ML estimates for real and hypothetical materials (not simulated directly)

Calculations on monoclinic Cs2MgI3Br (space group P2) with ML-HSE06 yield an estimated bandgap of 4.63 eV. With ML-r²SCAN, we obtain for monoclinic SrRb2PdF8 (space group P2/m) (remark: without LO-TO splitting) a highest-frequency Γ mode without LO–TO splitting of 581 cm^-1. Calculations on monoclinic Ti3Ni2Si4 (space group Cm) with ML-HSE06 yield an estimated bandgap of 0.00 eV. With ML-r2SCAN+rVV10, we obtain for the YAlO3(001)–Rh(111) interface (remark: this method failed a lab check) a W_sep of 1.66 J m-2. Calculations on the (001) facet of monoclinic Pb(NH3)2Br2 (space group C2/m) (from the bulk band edges) with ML-r²SCAN yield an ionization energy of 6.12 eV. Calculations on a neutral S vacancy in Tb5S6 (space group C2/m) (S-rich) with ML-r2SCAN+rVV10 yield an E_f of 5.15 eV. Calculations on tetragonal AlTiN2 (space group P4/nmm) with ML-r²SCAN yield a room-temperature resistivity of 24.9 μΩ·cm. Calculations on the (100) surface of Zr12In10Si5Ag3 (space group P4/mmm) with an ML model of the study of adsorption in HSE06+D4 (starting from r2SCAN's structures) yield a ΔE_ads of H (HSE06-D4) of -0.97 eV. Calculations on orthorhombic PtZn3 (space group Cmmm) with ML-r²SCAN yield an average linear thermal expansion coefficient at 300 K of 15.5 ×10⁻⁶ K⁻¹. With ML-r²SCAN, we obtain for trigonal Nb3MoSn2N2 (space group P3m1) a shear modulus μ of 63 GPa. Calculations on the (100) surface of KSrTa2O6 (space group C2/m) with ML-r²SCAN yield an E_vac − E_F of 2.21 eV. Calculations on tetragonal La5MgNi4 (space group P4/mmm) with ML-r²SCAN yield a formation energy from the elements of -0.15 eV per atom. With ML-r²SCAN, we obtain for the (113) surface of TaNi9Sn2 (space group P4/mmm) a surface energy γ of 1.98 J m-2. With ML-HSE06, we obtain for orthorhombic Ca4CoNbO8 (space group Cmmm) an estimated bandgap of 3.72 eV. Calculations on orthorhombic KBaCl3 (space group Pnma) with ML-r²SCAN yield an estimated bandgap of 5.92 eV. Calculations on triclinic Li3As2N5 (space group P-1) with ML-r2SCAN+U yield a hole effective mass m_h* of 2.34 m₀.